VTeS4 in P21/c | ML-r2SCAN+U | estimated bandgap energy 0.58 eV
Hf0.51Pb0.33B0.16O1.59 glass | ML-r2SCAN+rVV10 (remark: a learned potential made the glass) | density 8.21 g/cc
zirconia in Pca21, orthorhombic, Nb(Zr) center, in the growth that favours it most | ML-r2SCAN with HSE06 band edges (remark: further charges may be stable) | defect formation energy with E_F halfway between the VBM and CBM 0.10 eV
Sr0.5Ca0.5SnO3/CaZrO3 on La0.5Y0.5ScO3(001) | an ML model of a dielectric-dependent hybrid+SOC (remark: this method failed a lab check) | ΔE_v (Sr0.5Ca0.5SnO3 relative to CaZrO3) -0.28 eV
TaMnS(AsS4) in P-1, triclinic, (001)-oriented surface, from the bulk band edges | ML-r2SCAN+U | IP 5.55 eV
Rh(111)–ML BiOCl interface | ML-r2SCAN+rVV10 with HSE06 band edges (remark: this method failed a lab check) | n-type Schottky barrier -0.11 eV
Mo(100) on top of SrWO4(001) | ML-r2SCAN+rVV10 with HSE06 band edges (remark: this method failed a lab check) | n-type Schottky barrier 1.15 eV
Li4Mg2ZnP2S10 in C2/c, monoclinic, (001)-oriented surface, from the bulk band edges | ML-r²SCAN | IP 6.28 eV
Os4Zr2N in I4/mmm, tetragonal | ML-r²SCAN | ħω_p 3.99 eV
F-43m Li2AgSb(110) on R-3c AlF3(10-11) | ML-r2SCAN+rVV10 with HSE06 band edges | ΔE_v (Li2AgSb relative to AlF3) 7.04 eV
Li3Al5Cr2Ag4S14 in Amm2, orthorhombic | ML-r2SCAN, quasi-harmonic to first order | α_V/3 at 300 K (r2SCAN) 8.0 ppm/K
defect chalcopyrite zinc indium selenide, Se(Zn) center | ML-HSE (remark: further charges may be stable) | (+/0) donor level above the valence band 0.56 eV
amorphous Al49Si26K25 oxide | ML-r²SCAN (remark: a learned potential made the glass) | total dielectric constant (electronic + ionic) 6.44
Ba4Ac2Mn2Sb6Te8S11 in Pmn21, orthorhombic | ML-HSE | estimated bandgap energy 1.32 eV
copper tantalum telluride in P-43m, cubic, Mg(Cu) center | ML-HSE (remark: further charges may be stable) | (+/0) donor level above the valence band 1.23 eV
Sr3Mn2O5 in Cmmm, orthorhombic | ML-r2SCAN+U | effective mass of electrons 0.45 m_e